Output of a DFT surrogate.

crystal	symmetry	case	functional	remark	(0/+1) CTL above the VBM [eV]
GeSe2	Fdd2, No. 43	Sb_Ge	ML-HSE06 hybrid DFT	further charges may be stable	1.3
Sr3MgPtO6	R-3c, No. 167	C_O	ML-HSE06 hybrid DFT	further charges may be stable	1.6
Sn3N4	Fd-3m	C on N's site	ML-DD-RSH-CAM	further charges may be stable	0.9
LiSb3O4Cl2	Amm2, No. 38	Sr_O	ML-DD-RSH-CAM	further charges may be stable	2.8
Ba2NiN2	I4/mmm, No. 139	Ba_N	ML-r²SCAN with HSE06 band edges	further charges may be stable	1.3
ZnGa4As4S	R3m, No. 160	Se_As	ML-r²SCAN with HSE06 band edges	further charges may be stable	1.5
CuZn2InSe4	I-42m, No. 121	Sn_In	ML-HSE06 hybrid DFT	further charges may be stable	1.3
ordered Ga0.5Al0.5N	P3m1, No. 156	Sn_Al	ML-HSE06 hybrid DFT	further charges may be stable	4.0
CuGa3As2Se2	P-4m2	Mg on Cu's site	ML-HSE06 hybrid DFT	further charges may be stable	1.0
Ca2MgAs2	Cmc2_1, No. 36	Sc_Ca	ML-r²SCAN+rVV10 with HSE06 band edges	further charges may be stable	1.7
ordered InAs0.5P0.5	R3m, No. 160	H_i	ML-HSE06 hybrid DFT	further charges may be stable	0.8
LaBO3	I4/mmm, No. 139	O_i	ML-HSE06 hybrid DFT	further charges may be stable	0.5